Neural-network predictions for known or invented materials:

We ran ML-r2SCAN on Ac2Ag3Al5 (space group P4mm) and found that its plasma energy ħω_p is 4.42 eV.
We ran ML-r2SCAN on trigonal Hf2B (space group No. 164) and found that its plasma energy ħω_p is 4.34 eV.
When monoclinic La3Au4Al7 (space group No. 12) is calculated with ML-r2SCAN, the plasma energy ħω_p is 3.20 eV.
When orthorhombic Bi3Se4 (space group No. 65) is calculated with ML-r2SCAN, the plasma energy ħω_p is 4.37 eV.
When orthorhombic MnAg2Zn3 (space group No. 65) is calculated with ML-r2SCAN, the plasma energy ħω_p is 5.54 eV.
We ran an ML model of the bands' velocities (r²SCAN, with PBEsol's spin-orbit correction) on Ca2NiZn (space group R3m) and found that its Drude plasma frequency calculated with r2SCAN is 4.22 eV.
When hexagonal K3Pd3P2 (space group No. 193) is calculated with ML-r2SCAN, the plasma energy ħω_p is 2.80 eV.
When tetragonal Sc5RhPt4 (space group No. 123) is calculated with ML-r2SCAN, the plasma energy ħω_p is 6.31 eV.
We ran ML-r2SCAN on orthorhombic Hf2Ni2Si3 (space group No. 63) and found that its plasma energy ħω_p is 2.50 eV.
We ran ML-r2SCAN on tetragonal Hf3Re2Au (space group No. 123) and found that its plasma energy ħω_p is 4.61 eV.
When tetragonal Co4Sn (space group No. 87) is calculated with ML-r2SCAN, the plasma energy ħω_p is 6.00 eV.
When orthorhombic MnZnPd9Pt (space group No. 65) is calculated with ML-r2SCAN, the plasma energy ħω_p is 4.62 eV.
We ran ML-r2SCAN on Y8Mg12Mn3Al (space group Cm) and found that its plasma energy ħω_p is 1.89 eV.
We ran ML-r2SCAN on YCoSi3 (space group I4mm) and found that its plasma energy ħω_p is 4.03 eV.
We ran ML-r2SCAN on triclinic PuMo6Te4S4 (space group No. 1) and found that its plasma energy ħω_p is 0.58 eV.
We ran ML-r2SCAN on orthorhombic SrZnPt (space group No. 74) and found that its plasma energy ħω_p is 4.57 eV.
When tetragonal TiCu2Mn3 (space group No. 123) is calculated with ML-r2SCAN, the plasma energy ħω_p is 4.12 eV.
When cubic TiRh2 (space group No. 227) is calculated with ML-r2SCAN, the plasma energy ħω_p is 3.85 eV.
When cubic Y2In2Sn2Rh13 (space group No. 216) is calculated with ML-r2SCAN, the plasma energy ħω_p is 3.09 eV.
We ran ML-r2SCAN on IrSnPt (space group P3m1) and found that its plasma energy ħω_p is 6.10 eV.
When tetragonal TiTa4Nb4 (space group No. 139) is calculated with ML-r²SCAN+rVV10, the plasma energy ħω_p is 5.87 eV.
When orthorhombic RbAg3In2 (space group No. 63) is calculated with ML-r2SCAN, the plasma energy ħω_p is 3.26 eV.
We ran ML-r2SCAN on triclinic Si6NPt2 (space group No. 2) and found that its plasma energy ħω_p is 3.12 eV.
We ran ML-r2SCAN on trigonal GeTi4 (space group No. 164) and found that its plasma energy ħω_p is 2.29 eV.